Estimates for ideal, clean interfaces

When the Ni3Se2(10-11)/OsP2(101) interface is calculated with ML-predicted r2SCAN+rVV10 (remark: this method failed a lab check: work of separation), the ideal work of separation (W_sep) is 2.16 J m⁻². When P-3m1 PtTe2(0001) on Pnma BaCu2Se2(101) is calculated with ML-predicted r2SCAN+rVV10 (remark: this method failed a lab check: work of separation), the ideal work of separation (W_sep) is 0.45 J m⁻². When P6/mmm AlB2(0001) on I-4 Ti3Ge(101) is calculated with ML-predicted r2SCAN+rVV10, the ideal work of separation (W_sep) is 4.71 J m⁻². When the Ti5Al2C3(0001)/Th2N2Te(103) interface is calculated with ML-predicted r2SCAN+rVV10 (remark: this method failed a lab check: work of separation), the ideal work of separation (W_sep) is 2.29 J m⁻². We ran ML-predicted r2SCAN+rVV10 on the NbP(103)/ZrB12(110) interface and found that its ideal work of separation (W_sep) is 2.7 J m⁻². When the PdTe(10-10)/HfC(100) interface is calculated with ML-predicted r2SCAN+rVV10, the ideal work of separation (W_sep) is 0.9 J m⁻². We ran ML-predicted r2SCAN+rVV10 on the Ni5Ge3(100)/TbAs(100) interface and found that its ideal work of separation (W_sep) is 2.07 J m⁻². We ran ML-predicted r2SCAN+rVV10 on the rhombohedral LaAlO3(11-20)/NaCl(110) interface and found that its ideal work of separation (W_sep) is 0.76 J m⁻². When the Nb3Au(111)/CoSn2(100) interface is calculated with ML-predicted r2SCAN+rVV10, the ideal work of separation (W_sep) is 3.1 J m⁻². When the NiTe2(0001)/Ti2N(111) interface is calculated with ML-predicted r2SCAN+rVV10, the ideal work of separation (W_sep) is 2.52 J m⁻². When the hexagonal BN(0001)/K2PdCl6(111) interface is calculated with ML-predicted r2SCAN+rVV10, the ideal work of separation (W_sep) is 0.28 J m⁻². When Pm-3m CsPbBr3(110) on F-43m CdTe(110) is calculated with ML-predicted r2SCAN+rVV10, the ideal work of separation (W_sep) is 0.33 J m⁻². When the ScPtSb(110)/AlInP2(112) [zincblende (110)] interface is calculated with ML-predicted r2SCAN+rVV10, the ideal work of separation (W_sep) is 1.35 J m⁻². When Fm-3m Pt(111) on Pnma SrCaSi(100) is calculated with ML-predicted r2SCAN+rVV10 (remark: this method failed a lab check: work of separation), the ideal work of separation (W_sep) is 2.35 J m⁻². We ran ML-predicted r2SCAN+rVV10 on the CuMnAs(001)/VTc(110) interface and found that its ideal work of separation (W_sep) is 4.14 J m⁻². We ran ML-predicted r2SCAN+rVV10 on Pnma NiSi(111) on Cmcm CrB(010) and found that its ideal work of separation (W_sep) is 4.35 J m⁻². We ran ML-predicted r2SCAN+rVV10 on the SrPd2(111)/tetragonal BaTiO3(100) interface (remark: this method failed a lab check: work of separation) and found that its ideal work of separation (W_sep) is 1.63 J m⁻². We ran ML-predicted r2SCAN+rVV10 on the CaF2(111)/Li2S(111) interface and found that its ideal work of separation (W_sep) is 1.01 J m⁻². We ran ML-predicted r2SCAN+rVV10 on the IrO2(101)/Ni3Sn4(100) interface and found that its ideal work of separation (W_sep) is 2.36 J m⁻². When the WB(112)/Pm(0001) interface is calculated with ML-predicted r2SCAN+rVV10, the ideal work of separation (W_sep) is 3.46 J m⁻². We ran ML-predicted r2SCAN+rVV10 on the NbSe3(10-1)/Ge(111) interface (remark: this method failed a lab check: work of separation) and found that its ideal work of separation (W_sep) is 0.58 J m⁻². When the TiRu(110)/ZrTe(11-20) interface is calculated with ML-predicted r2SCAN+rVV10, the ideal work of separation (W_sep) is 2.53 J m⁻². We ran ML-predicted r2SCAN+rVV10 on P63/mmc Hf2S(10-12) on I-42d CdSiAs2(110) (remark: this method failed a lab check: work of separation) and found that its ideal work of separation (W_sep) is 2.69 J m⁻². When the RuB2(100)/B6O(0001) interface is calculated with ML-predicted r2SCAN+rVV10 (remark: this method failed a lab check: work of separation), the ideal work of separation (W_sep) is 4.09 J m⁻². When the Ar(110)/RbCl(110) interface is calculated with ML-predicted r2SCAN+rVV10, the ideal work of separation (W_sep) is 0.08 J m⁻². When C2/m TiO(001) on Pnma PtGe(101) is calculated with ML-predicted r2SCAN+rVV10, the ideal work of separation (W_sep) is 2.41 J m⁻². When the hexagonal La(0001)/Ga(001) interface is calculated with ML-predicted r2SCAN+rVV10, the ideal work of separation (W_sep) is 2.5 J m⁻². When R-3 Mo3Te4(11-20) on I-42d AgInS2(110) is calculated with ML-predicted r2SCAN+rVV10 (remark: this method failed a lab check: work of separation), the ideal work of separation (W_sep) is 0.47 J m⁻². When the CaNb2O4(011)/hexagonal BN(0001) interface is calculated with ML-predicted r2SCAN+rVV10, the ideal work of separation (W_sep) is 0.61 J m⁻². We ran ML-predicted r2SCAN+rVV10 on the SrHg(100)/NaLuS2(10-14) interface (remark: this method failed a lab check: work of separation) and found that its ideal work of separation (W_sep) is 0.97 J m⁻². We ran ML-predicted r2SCAN+rVV10 on the TiW(111) [bcc (111)]/Al(110) interface and found that its ideal work of separation (W_sep) is 4.35 J m⁻². When the Nb3B4(001)/YPo(100) interface is calculated with ML-predicted r2SCAN+rVV10, the ideal work of separation (W_sep) is 2.13 J m⁻².